Machine-learning estimates, not calculations

We ran surrogate r2SCAN+rVV10 on hexagonal GaN (11-20)/cubic GaAs (110) and found that its work of separation is 1.25 J/m². We ran surrogate r2SCAN+rVV10 on cubic LaNi2 (111)/CsCl-type YAg (110) and found that its work of separation is 1.98 J/m². When CsCl-type VTc (110)/tetragonal Pd4S (001) is calculated with surrogate r2SCAN+rVV10, the work of separation is 4.57 J/m². When rhombohedral MoB2 (10-11)/orthorhombic Ti3B4 (001) is calculated with surrogate r2SCAN+rVV10, the work of separation is 4.91 J/m². We ran surrogate r2SCAN+rVV10 on rhombohedral HgIn (10-14)/cubic Mg2Si (110) (remark: this method failed a lab check: work of separation) and found that its work of separation is 1.23 J/m². We ran surrogate r2SCAN+rVV10 on face-centered cubic Rh (100)/cubic TlBr (100) (remark: this method failed a lab check: work of separation) and found that its work of separation is 1.05 J/m². When P63/mmc MoSe2(0001) on R-3m MgB9N(0001) is calculated with surrogate r2SCAN+rVV10, the work of separation is 0.45 J/m². We ran surrogate r2SCAN+rVV10 on Ce (111) on a ThO2 (110) substrate (remark: this method failed a lab check: a work of adhesion's change between two substrates) and found that its work of separation is 1.78 J/m². We ran surrogate r2SCAN+rVV10 on tetragonal CoPt (100)/hexagonal NbAu2 (11-20) and found that its work of separation is 4.29 J/m². When P6/mmm NdGa2(0001) on Fm-3m TiN(100) is calculated with surrogate r2SCAN+rVV10, the work of separation is 1.64 J/m². We ran surrogate r2SCAN+rVV10 on R-3m B13C2(01-12) on P63/mmc Mg(0001) and found that its work of separation is 2.79 J/m². When tetragonal NbP (101)/cubic NdSe (100) is calculated with surrogate r2SCAN+rVV10, the work of separation is 2.17 J/m². We ran surrogate r2SCAN+rVV10 on R-3m Sr3V2O8(0001) on P4/nmm LaCuOS(001) and found that its work of separation is 1 J/m². We ran surrogate r2SCAN+rVV10 on CsCl-type HoMg (110)/TiO2 (110) (P4_2/mnm) (remark: this method failed a lab check: work of separation) and found that its work of separation is 2.87 J/m². We ran surrogate r2SCAN+rVV10 on tetragonal ZrH2 (101)/hexagonal BaAg5 (10-10) and found that its work of separation is 1.55 J/m². When tetragonal FePt (101)/hexagonal Ti2AlC (0001) is calculated with surrogate r2SCAN+rVV10, the work of separation is 4.76 J/m². When B2 NdZn (111)/zinc-blende BN (111)A is calculated with surrogate r2SCAN+rVV10 (remark: this method failed a lab check: work of separation), the work of separation is 2.98 J/m². When orthorhombic Pt2Ge3 (001)/orthorhombic BaPdS2 (010) is calculated with surrogate r2SCAN+rVV10 (remark: this method failed a lab check: work of separation), the work of separation is 1.19 J/m². We ran surrogate r2SCAN+rVV10 on Pm-3m TbHg(111) on Fd-3m LaRu2(111) and found that its work of separation is 3.36 J/m². When R-3m PtTe(0001) on Fm-3m Ir(110) is calculated with surrogate r2SCAN+rVV10, the work of separation is 2.38 J/m². When P-6m2 WC(10-10) on P63/mmc CuScO2(10-10) is calculated with surrogate r2SCAN+rVV10 (remark: this method failed a lab check: work of separation), the work of separation is 0.95 J/m². We ran surrogate r2SCAN+rVV10 on 3C-Ag (100)/Pu2C3-type Y2C3 (100) and found that its work of separation is 1.62 J/m². We ran surrogate r2SCAN+rVV10 on cubic InSb (110)/rhombohedral RbLaS2 (10-14) and found that its work of separation is 0.39 J/m². When R-3m Pt2Te3(0001) on Cmc21 Cs2S3(110) is calculated with surrogate r2SCAN+rVV10 (remark: this method failed a lab check: work of separation), the work of separation is 0.24 J/m². We ran surrogate r2SCAN+rVV10 on hexagonal LaGa2 (0001)/rock-salt NbN (100) and found that its work of separation is 1.83 J/m². We ran surrogate r2SCAN+rVV10 on cubic ScAuSn (110)/orthorhombic PrScO3 (001) and found that its work of separation is 1.72 J/m². When tetragonal V3B2 (100)/face-centered cubic Au (110) is calculated with surrogate r2SCAN+rVV10, the work of separation is 3.7 J/m². When Fm-3m Cu(100) on P-1 Te3SeO8(001) is calculated with surrogate r2SCAN+rVV10 (remark: this method failed a lab check: work of separation), the work of separation is 0.66 J/m². When Cmcm ScSi(111) on Cmcm Hf3AlN(001) is calculated with surrogate r2SCAN+rVV10, the work of separation is 2.38 J/m². When I41md NbAs(001) on Pnma BaI2(100) is calculated with surrogate r2SCAN+rVV10 (remark: this method failed a lab check: work of separation), the work of separation is 0.75 J/m². We ran surrogate r2SCAN+rVV10 on trigonal TiSe2 (0001)/tetragonal SnO2 (101) (remark: this method failed a lab check: work of separation) and found that its work of separation is 0.34 J/m². We ran surrogate r2SCAN+rVV10 on rhombohedral Zr3O (10-11)/cubic SrMg (100) and found that its work of separation is 2 J/m².